Estimated by a model fitted to DFT

According to ML-predicted r2SCAN+rVV10, Hf(0001) in contact with scheelite-structured PbWO$_{4}$(001) (remark: this method failed a lab check: a work of adhesion's change between two substrates) has a work of separation (WoS) of 2.6 J/m2.